Rough figures, taken from calculations and perturbed at random.

The approximate HSE06 result for the binding energy (positive if they attract) (Fermi level at the valence band's top) of the Fe_{Ga}–B_{Ga} pair in hexagonal gallium nitride is about 0.3 eV.
Note that the approximate HSE06 energy relative to the main interface site (in place of Si, in the second atomic layer of Si) for Te in place of Ge or Si at the interface of Ge on Si(001) (1.69×10¹⁴ per cm²) is about 0.0 eV.
Note that the approximate HSE06 binding energy (positive if they attract) (between neutral defects) for the H_{i}–Mg_{Ga} pair in alpha-gallium nitride is 4.32 eV.
For TiSi2(001) (Fddd) covered by Pd3B(010), the work of separation at the approximate r2SCAN+rVV10 level of theory is 2.93 J/m².
Property: energy relative to the main interface site (in place of Si, in the second atomic layer of Si0.5Ge0.5); system: Al in place of Ge or Si at the interface of Si0.5Ge0.5 on Si(001) (1.69×10¹⁴ per cm²) (remark: the alloy is an ordered stand-in); approximate HSE06 value: about 0.04 eV.
The table lists the approximate r2SCAN+rVV10 with HSE06 band edges electron barrier from the lower sheet into the upper for a bilayer with GaGeTe on top of SnSe2 (remark: unreliable, as it has next to no gap) as about 0.80 eV.
Evaluating the segregation energy (from the interior of Ge) for S in place of Ge at the interface of GaAs on Ge(001) (1.55×10¹⁴ per cm²) with approximate r2SCAN gives -0.63 eV.
[approximate HSE06] The binding energy (positive if they attract) (Al_Si(-1) + Mg_Si(0) → Al_Si–Mg_Si(-1)) for the Mg_{Si}–Al_{Si} pair in 4H-silicon carbide is 0.2 eV.
